Surrogate-model predictions

4H-SiC (space group P63mc), Ga_C-Y_Si complex
functional: surrogate HSE06
remark: shallow levels aren't counted
thermodynamic charge transition level (0/-1) from the valence band: 1.46 eV

monoclinic HfO2, Hf occupying one O site adjacent to interstitial H
functional: estimated HSE06
remark: shallow levels aren't counted
ε(-2/-3) above the valence band maximum: 5.52 eV

sapphire (Al2O3), complex of one Sb atom in place of a host Al atom and the Mg-on-Al substitution at nearest-neighbour separation
functional: estimated HSE06
remark: shallow levels aren't counted
ε(-1/-3) referenced to the valence band edge: 7.33 eV

Hf0.5Zr0.5O2 in hafnia's polar orthorhombic form, with Hf and Zr in alternate (001) planes, Cd on Hf's site next to a vacancy of Zr
functional: ML-predicted HSE06
remark: shallow levels aren't counted
ε(-2/-3) referenced to the valence band edge: 1.98 eV